We used a machine-learned model to estimate what the named method would give for every value below; these are not calculations or measurements. Some random noise has been added.

In surrogate HSE06, the neutral-pair binding energy associated with a pair of adjacent defects in monoclinic ZrO2 comprising a single vanadium interstitial and one Ag atom in place of a host Zr atom is 6.66 eV.
System: the nearest-neighbour configuration of Cl substituting for Te and an extra C atom between lattice sites in zinc-blende CdTe; functional: surrogate HSE06; neutral-pair binding energy (positive when the pair is more stable than its separate neutral parts): 1.3 eV.
Going by surrogate HSE06, the pair binding strength (energy by which the neutral pair lies below its separate neutral constituents) for a single Zr vacancy and the Mn_Zr substitutional defect on neighbouring sites in ZrO2 (P21/c) should be 1.1 eV.
The value we adopt for the surrogate HSE06 binding energy of the nearest-neighbour configuration of an interstitial Ni atom and the Hf_i defect in SrTiO3 (I4/mcm) (remark: all defects neutral) is about 0.35 eV.
In this work, the pair binding energy for a complex of the As_Si substitutional defect and substitutional Y on the Si site at nearest-neighbour separation in SiO2 (P3221) (remark: all defects neutral) at the surrogate HSE06 level is 6.3 eV.
For reference, the surrogate HSE06 defect binding energy (pair and separate parts all uncharged, positive means bound) for a complex of a single Nb interstitial and the Na interstitial at nearest-neighbour separation in Sc2O3 is -0.19 eV.
The surrogate HSE06 number for the defect-defect binding energy of a vacancy on the O sublattice paired with Nb occupying one N site at nearest-neighbour distance in Si2N2O (Cmc21) (remark: all defects neutral) is 0.6 eV.
With surrogate HSE06, the pair binding strength (energy by which the neutral pair lies below its separate neutral constituents) for one Al atom in an interstitial position next to Bi occupying one Hf site in HfO2 (Pca21) is 2.5 eV.
Surrogate HSE06 pair dissociation energy (energy needed to split the neutral pair into isolated neutral defects) for interstitial Pd as a nearest neighbour of one Sb atom in place of a host O atom in ZrSiO4 (I41/amd): about 4.7 eV.
Surrogate HSE06 predicts the pair binding strength (energy by which the neutral pair lies below its separate neutral constituents) for the 1NN complex of the Sc_W substitutional defect with an interstitial Au atom in bulk 2H-WSe2 to be about 1.29 eV.
